Rough figures, taken from calculations and perturbed at random

monoclinic HfO2 (space group P21/c), La on Hf's site next to interstitial F
functional: approximate HSE06
remark: the host may rearrange around La_Hf–F_i(0)
transition level above valence band (0/-2): 2.12 eV